Compound & Space group & Case & Method & Remark & Result \\
\hline
a-Ge0.31Te0.53S0.16 & - & - & ML-r²SCAN+D3 & a learned potential made the glass & energy of formation -0.02 eV per atom \\
NaHg2O2 & P-1 & neutral missing O atom, O-rich & ML-r²SCAN+rVV10 & - & E_f 1.53 eV \\
InSi2Pd2W2 & Cmme & - & ML-r²SCAN & - & ω_p 3.54 eV \\
InSb3O6 & P21/m & - & ML-r²SCAN and r²SCAN+rVV10 & - & static dielectric constant ε_0 21.0 \\
Hf3Pd3Pb2 & I-4 & - & ML-r²SCAN & - & E_form -0.47 eV per atom \\
EuSi2 on top of Si(100), with segregated Ca & - & - & ML-r²SCAN & - & specific interfacial energy 0.81 J/m^2 \\
Ca4Co3O10 & I4/mmm & - & ML-r²SCAN+U & - & ω_p 2.69 eV \\
lisiguangite (BiCuPtS3) & - & Ca-for-Bi substitution & ML-r²SCAN with HSE06 band edges & further charges may be stable & (-/0) charge transition level above the VBM 0.00 eV \\
Ca2GeTe3 & Immm & - & ML-HSE & - & electronic contribution to the dielectric constant 10.8 \\
a-P0.46Si0.47Nb0.07O2.265 & - & - & ML-r²SCAN with HSE06's shift & a learned potential made the glass; this method failed a lab check & estimated optical band gap (Tauc) 4.83 eV \\
Co2Ni3P & R-3m & - & ML-r²SCAN & - & ω_p 3.90 eV \\
Cs3Ho3TeS8 & R-3m & - & ML-r²SCAN & - & CBM effective mass 0.51 m_0 \\